The numbers that follow are not calculations or measurements: all are machine-learned estimates of what the specified method would give. Some random noise has been added.

Our ML-HSE06 estimate of the stepwise interstitial binding energy for the In3V complex in diamond-cubic Ge (Fd-3m) after capturing the iron interstitial (remark: all defects neutral) is 1.7 eV.
The ML-HSE06 data give the total vacancy-dopant binding energy for a vacant site bordered by three As in substitutional positions in diamond cubic Si (Fd-3m) (remark: all defects neutral) as 5.02 eV.
Entry for a Co_i-Fe_Sr pair in antiferrodistortive strontium titanium trioxide: ML-HSE06 E_b (isolated defects minus complex) for neutral pair from neutral constituents = 2.0 eV.
For a system consisting of the Co<sub>Al</sub>–Se<sub>O</sub> pair in alpha-Al<sub>2</sub>O<sub>3</sub> (R-3c), the ML-HSE06 binding energy (positive if they attract) (between neutral defects) is 1.6 eV.
At the ML-r2SCAN level, the interface segregation energy (lowest-energy interface site minus semiconductor bulk site) for the Zr2Cu (relaxed from COD 1524981)/Si (100) heterointerface hosting one boron atom in an interstitial position (remark: an idealized interface) is -4.7 eV.
Question: For Ba on Ge's site next to Br on Si's site in zinc-blende SiGe (F-43m, an ordered alloy), what is the binding energy of the complex for neutral pair from neutral constituents (energy released on pairing) in ML-HSE06? Answer: about 3.2 eV.
Based on ML-HSE06, the complex binding energy (neutral defects, energy released on pairing) for Y replacing Ge next to F replacing Ge in zinc blende Si₀.₅Ge₀.₅ (ordered alloy structure) is estimated at about 3.5 eV.
